At the ML-r2SCAN, quasi-harmonic to first order level, Hf2Al2Sn2O11 (I-4m2) shows a mean linear thermal expansion at 300 K by r2SCAN of 3.1 10⁻⁶/K. According to ML-r2SCAN, quasi-harmonic to first order, FeB7 (I-4m2) has a mean linear thermal expansion at 300 K by r2SCAN of 4.2 10⁻⁶/K. According to ML-DFT-r2SCAN, In4Sb3N (P-43m) has a mean linear thermal expansion at 300 K of 6.7 ppm/K. At the ML-DFT-r2SCAN level, Ba3GeN (Pm-3m) shows a mean linear thermal expansion at 300 K of 15.7 ppm/K. At the ML-r2SCAN, quasi-harmonic to first order level, LiTi4N5 (Immm) shows a mean linear thermal expansion at 300 K by r2SCAN of 9.3 10⁻⁶/K. At the ML-r2SCAN, quasi-harmonic to first order level, PtSnO4 (I41md) shows a mean linear thermal expansion at 300 K by r2SCAN of 3.3 10⁻⁶/K. According to ML-r2SCAN, quasi-harmonic to first order, Mn4Ir7Ge6 (Im-3m) has a mean linear thermal expansion at 300 K by r2SCAN of 10.3 10⁻⁶/K. According to ML-r2SCAN, quasi-harmonic to first order, Ba3B10PbO20 (C2/m) has a mean linear thermal expansion at 300 K by r2SCAN of 6.3 10⁻⁶/K.